ML estimates for real and hypothetical materials (not calculations).

formula & symmetry & system & method & remark & result \\
\hline
β-Al1.5In0.25Ga0.25O3/β-AlGaO3 on β-Al1.5Ga0.5O3(001) & - & - & an ML model of a dielectric-dependent hybrid + spin-orbit coupling & this method failed a lab check & valence band offset (β-Al₁.₅In₀.₂₅Ga₀.₂₅O₃ relative to β-AlGaO₃) -0.09 eV \\
Hf₂ON₂ & I4/mmm & N self-interstitial & ML-HSE06 & further charges may be stable & trap level E_t − E_v (0/-1) 1.51 eV \\
crystalline Re3Sb on amorphous ZrO2 & - & - & ML-r²SCAN & a learned potential made the glass; this method failed a lab check & metal gate effective work function 4.39 eV \\
K₃LuAs₂S₈ & C2/c & - & ML-GW (G0W0 from r2SCAN) & - & predicted band gap 3.68 eV \\
Li₅BO₄ & Pmmn & - & ML-r²SCAN & - & B_0 94 GPa \\
Ba₃SrTa₄N₄O₈ & Fmm2 & - & ML-r2SCANh & without LO-TO splitting & maximum zone-center phonon frequency (no LO-TO splitting) 951 cm^-1 \\
a-Al₂O₃ with a crystalline TcLu metal gate, interfacial oxygen 2 nm⁻² & - & - & ML-r²SCAN & a learned potential made the glass & unrelaxed W_sep 3.77 J/m^2 \\
NaYZnWO6 & P21 & interstitial Na & ML-r2SCAN with HSE06 band edges & further charges may be stable & trap level E_t − E_v (+1/0) 4.03 eV \\
Fm-3m Pb(100) on Fm-3m CaF2(111) & - & - & ML-r2SCAN+rVV10 & this method failed a lab check & work of separation 0.29 J/m^2 \\
YbTaO₄ & I4₁/amd & - & ML-HSE06 & - & high-frequency dielectric constant ε_∞ 3.70 \\
In₀.₀₆₂₅Al₀.₇₅Ga₀.₁₈₇₅As₀.₅₆₂₅P₀.₄₃₇₅/Al₀.₁₈₇₅Ga₀.₈₁₂₅As₀.₂₅P₀.₇₅ heterojunction (substrate: In₀.₂₅Al₀.₇₅As(001)) & - & - & ML-HSE06 + spin-orbit coupling & this method failed a lab check & conduction band offset (Al₀.₁₈₇₅Ga₀.₈₁₂₅As₀.₂₅P₀.₇₅ relative to In₀.₀₆₂₅Al₀.₇₅Ga₀.₁₈₇₅As₀.₅₆₂₅P₀.₄₃₇₅) -0.01 eV \\
non-crystalline SnBOx (Sn:B = 87:13) & - & - & ML-r2SCAN+rVV10 & a learned potential made the glass & energy of formation -1.79 eV/atom \\